A fitted model's guesses for known or invented materials (not calculations)

Formula	Space group	Case	Method	Remark	Result
In6Cu3S4O8	P42/mbc, tetragonal	O hopping between interstitial positions, ion charge: -2, path: the easiest	ML-r2SCAN on a learned potential's paths	-	migration barrier 0.84 eV
CsKRaSrF6	P21	-	ML-r2SCAN	without LO-TO splitting	highest zone-center phonon 384 cm-1
Lu2O3(110) [Ia-3] deposited on CuAu3(100) [Pm-3m], lattice match 2	-	-	ML-r2SCAN+rVV10	this method failed a lab check	work of separation 1.51 J/m²
InP(110) [F-43m]/MgBr2(0001) [P-3m1] stack	-	-	ML-r2SCAN+rVV10 with HSE06 band edges	-	valence offset (film less substrate) 2.54 eV
CdTa2O6 (cadmium metatantalate)	Pnma, orthorhombic	T = 300 K	ML-r2SCAN	-	isotopically pure lattice thermal conductivity 3.9 W/(m K)
ZnSn(BO3)2	R-3, rhombohedral	C_O defect	ML-HSE06	further charges may be stable	transition level above valence band (+1/0) 2.78 eV
amorphous Co76Zr18Ni6	-	-	ML-r2SCAN	a learned potential made the glass	formation energy -0.03 eV/atom
amorphous Se86Ge14	-	-	ML-HSE06	a learned potential made the glass	estimated gap without tail states 2.33 eV
InClF2	P3221, trigonal	-	ML-r2SCAN	-	estimated band gap 3.16 eV
LaRh2SnBi	P21/m	(103) surface	ML-r2SCAN	-	surface energy 0.98 J/m2
R-3m CaCN2(01-12) on Ibam Ba2ZnSb2(011)	-	-	ML-r2SCAN+rVV10 with HSE06 band edges	-	valence offset (film less substrate) -2.55 eV
Cr(110) bonded to Ti-ended Ti3SiC2(0001)	-	-	ML-r2SCAN+rVV10	this method failed a lab check	work of separation 4.45 J/m²
Hg0.4375Zn0.5625Te/Zn0.3125Mg0.6875Te on CdTe(001)	-	-	ML-HSE06 + spin-orbit coupling	this method failed a lab check	hole barrier from the first layer into the second 0.72 eV
omega-phase titanium	-	isolated Mg impurity	ML-r2SCAN	-	heat of solution from its element 0.72 eV
amorphous WO1.26N1.16	-	-	ML-r2SCAN+rVV10	a learned potential made the glass	formation energy -1.39 eV/atom
Pt3Ru2Ag	P4/mmm, tetragonal	-	ML-r2SCAN	-	shear modulus 93 GPa